Machine-learning estimates, not calculations

Nb(110) on N-ended TaN(0001) (tungsten carbide structure) by surrogate r2SCAN+rVV10 (remark: this method has passed no lab check, and failed one on pairs that react) → work of separation 6.22 J/m²